{"formula": "ZnCoAlO₄", "sg": "Imma, #74", "xc": "ML-r2SCAN", "B_0 [GPa]": 218}
{"formula": "Zn4As2S", "sg": "P42/nmc", "xc": "ML-r2SCAN+rVV10", "B_0 [GPa]": 68}
{"formula": "Gd₃Mg₆Bi₄Pd₂Pt", "sg": "R3̄m, #166", "xc": "ML-PBEsol", "B_0 [GPa]": 65}
{"formula": "Ga₁₃Co₃Ge₃B₃Rh₆", "sg": "Amm2, #38", "xc": "ML-r2SCAN", "B_0 [GPa]": 149}
{"formula": "Mn₄SnS₅", "sg": "C2/m, #12", "xc": "ML-r2SCAN", "B_0 [GPa]": 64}
{"formula": "Ni5PtZn2", "sg": "I4/mmm", "xc": "ML-PBEsol", "B_0 [GPa]": 208}
{"formula": "Ga₂TeSe₂", "sg": "Cc, #9", "xc": "ML-r2SCAN", "B_0 [GPa]": 31.8}
{"formula": "Ni₃IrSi₄", "sg": "Pm, #6", "xc": "ML-r2SCAN", "B_0 [GPa]": 195}